# Values estimated by a neural network for known or invented materials

According to ML-HSE06+SOC, the Al0.3125In0.6875As/Ga0.5625Al0.4375As heterojunction, coherently strained to (001)-oriented AlP0.5Sb0.5 (remark: this method failed a lab check) has a hole barrier from the first layer into the second of 0.08 eV.
At the ML-HSE06+SOC level, the In0.0625Al0.625Ga0.3125As0.875Sb0.125/Cd0.9375Mg0.0625Se0.8125Te0.1875 heterojunction, coherently strained to (110)-oriented GaSb (remark: this method failed a lab check) shows a hole barrier from the first layer into the second of 0.71 eV.
At the ML-HSE06+SOC level, the InSb0.25P0.75/InSb0.125As0.875 heterojunction, coherently strained to (110)-oriented ZnTe (remark: this method failed a lab check) shows a hole barrier from the first layer into the second of -0.15 eV.
According to ML-HSE06+SOC, the Ga0.625In0.375As/Al0.75In0.25As heterojunction, coherently strained to (001)-oriented AlAs0.375Sb0.625 (remark: this method failed a lab check) has a hole barrier from the first layer into the second of 0.36 eV.
At the ML-HSE06+SOC level, the Mg0.4375Zn0.5625Se/GaAs heterojunction, coherently strained to (001)-oriented Zn0.3125Mg0.6875S (remark: this method failed a lab check) shows a hole barrier from the first layer into the second of -1.32 eV.
At the ML-HSE06+SOC level, the Al0.3125In0.6875P/Ga0.9375In0.0625As heterojunction, coherently strained to (001)-oriented GaAs (remark: this method failed a lab check) shows a hole barrier from the first layer into the second of -0.58 eV.
According to ML-HSE06+SOC, the Ga0.8125Al0.1875N/In0.0625Al0.375Ga0.5625N heterojunction, coherently strained to (0001)-oriented GaN (remark: this method failed a lab check) has a hole barrier from the first layer into the second of 0.04 eV.
At the ML-HSE06+SOC level, the Ga0.5625In0.4375P/GaP heterojunction, coherently strained to (001)-oriented GaAs (remark: this method failed a lab check) shows a hole barrier from the first layer into the second of -0.17 eV.
At the ML-HSE06+SOC level, the In0.1875Al0.8125As0.8125Sb0.1875/In0.1875Al0.25Ga0.5625As0.25P0.75 heterojunction, coherently strained to (001)-oriented GaAs (remark: this method failed a lab check) shows a hole barrier from the first layer into the second of 0.40 eV.
At the ML-HSE06+SOC level, the InP0.75As0.25/GaAs heterojunction, coherently strained to (001)-oriented In0.75Ga0.25Sb (remark: this method failed a lab check) shows a hole barrier from the first layer into the second of -0.45 eV.
At the ML-HSE06+SOC level, the GaSb0.9375As0.0625/AlSb0.875As0.125 heterojunction, coherently strained to (001)-oriented Zn0.1875Cd0.8125Se (remark: this method failed a lab check) shows a hole barrier from the first layer into the second of 0.49 eV.
At the ML-HSE06+SOC level, the Zn0.75Mg0.25O/GaN heterojunction, coherently strained to (0001)-oriented GaN (remark: this method failed a lab check) shows a hole barrier from the first layer into the second of -0.13 eV.
According to ML-HSE06+SOC, the Ga0.125Al0.875As/InAs heterojunction, coherently strained to (001)-oriented In0.0625Ga0.9375Sb (remark: this method failed a lab check) has a hole barrier from the first layer into the second of -0.09 eV.
According to ML-HSE06+SOC, the InAs/Ga0.25In0.75P heterojunction, coherently strained to (001)-oriented InP (remark: this method failed a lab check) has a hole barrier from the first layer into the second of 0.49 eV.
According to ML-HSE06+SOC, the Cd0.8125Hg0.1875Se/CdSe0.9375S0.0625 heterojunction, coherently strained to (110)-oriented GaSb (remark: this method failed a lab check) has a hole barrier from the first layer into the second of 0.15 eV.
At the ML-HSE06+SOC level, GaAs0.8125P0.1875/Al0.625Ga0.375As0.125P0.875 on InP(001) (remark: this method failed a lab check) shows a hole barrier from the first layer into the second of 0.50 eV.
At the ML-HSE06+SOC level, the GaSb0.5P0.5/GaP0.8125As0.1875 heterojunction, coherently strained to (001)-oriented InP (remark: this method failed a lab check) shows a hole barrier from the first layer into the second of 0.26 eV.
At the ML-HSE06+SOC level, the Ga0.4375In0.5625P/GaSb0.375P0.625 heterojunction, coherently strained to (110)-oriented GaAs (remark: this method failed a lab check) shows a hole barrier from the first layer into the second of -0.67 eV.
According to ML-HSE06+SOC, Si/Al0.625Ga0.375As0.875Sb0.125 on Ge(001) (remark: this method failed a lab check) has a hole barrier from the first layer into the second of 0.03 eV.
At the ML-HSE06+SOC level, Si0.34375Ge0.65625/Si0.90625Sn0.09375 on Si0.25Ge0.75(001) (remark: this method failed a lab check) shows a hole barrier from the first layer into the second of 0.22 eV.
According to ML-HSE06+SOC, In0.875Ga0.125As/Al0.3125Ga0.6875Sb on AlP0.0625Sb0.9375(001) (remark: this method failed a lab check) has a hole barrier from the first layer into the second of -0.39 eV.
According to ML-HSE06+SOC, the Al0.375In0.625P/Mg0.875Zn0.125S heterojunction, coherently strained to (001)-oriented InP (remark: this method failed a lab check) has a hole barrier from the first layer into the second of 1.61 eV.
According to ML-HSE06+SOC, Al0.25Ga0.75As0.125P0.875/Al0.0625Ga0.9375As0.875P0.125 on In0.25Al0.75As0.25P0.75(001) (remark: this method failed a lab check) has a hole barrier from the first layer into the second of -0.36 eV.
According to ML-HSE06+SOC, the In0.4375Al0.5625As0.8125P0.1875/Ga0.5Al0.5Sb heterojunction, coherently strained to (001)-oriented InP (remark: this method failed a lab check) has a hole barrier from the first layer into the second of -1.00 eV.
At the ML-HSE06+SOC level, the In0.25Al0.75As0.3125Sb0.6875/Al0.8125In0.1875Sb heterojunction, coherently strained to (001)-oriented Al0.6875Ga0.3125Sb (remark: this method failed a lab check) shows a hole barrier from the first layer into the second of -0.14 eV.
At the ML-HSE06+SOC level, the In0.125Ga0.875As0.3125Sb0.6875/Ge heterojunction, coherently strained to (001)-oriented InAs (remark: this method failed a lab check) shows a hole barrier from the first layer into the second of -0.29 eV.
According to ML-HSE06+SOC, AlP0.625Sb0.375/Hg0.25Zn0.5Cd0.25S on InP(001) (remark: this method failed a lab check) has a hole barrier from the first layer into the second of 0.99 eV.
At the ML-HSE06+SOC level, Zn0.0625Cd0.9375Se/AlAs on Zn0.125Cd0.875Se(001) (remark: this method failed a lab check) shows a hole barrier from the first layer into the second of -0.61 eV.
At the ML-HSE06+SOC level, the In0.125Al0.875As0.875P0.125/In0.3125Al0.6875As0.5P0.5 heterojunction, coherently strained to (001)-oriented In0.75Ga0.25As (remark: this method failed a lab check) shows a hole barrier from the first layer into the second of 0.04 eV.
At the ML-HSE06+SOC level, the GaSb0.6875As0.3125/Al0.625In0.375P heterojunction, coherently strained to (001)-oriented InP (remark: this method failed a lab check) shows a hole barrier from the first layer into the second of 1.14 eV.
At the ML-HSE06+SOC level, the Al0.25In0.75As/In0.3125Ga0.6875As0.1875Sb0.8125 heterojunction, coherently strained to (001)-oriented InAs (remark: this method failed a lab check) shows a hole barrier from the first layer into the second of -0.65 eV.
At the ML-HSE06+SOC level, the In0.375Al0.625As0.4375Sb0.5625/Al0.375In0.625As heterojunction, coherently strained to (110)-oriented InP (remark: this method failed a lab check) shows a hole barrier from the first layer into the second of 0.54 eV.